Machine-learning estimates, not calculations

compound	theory	remark	result
R-3c Ti2O3(0001) on P63/mmc Ru(0001)	ML-estimated r²SCAN+rVV10	-	work of interfacial separation 2.86 J/m²
MoO<sub>2</sub>(−101) (tugarinovite structure)/Pt(111) interface	ML-estimated r²SCAN+rVV10	this method has passed no lab check, and failed one on pairs that react	work of separation (WoS) 1.12 J/m²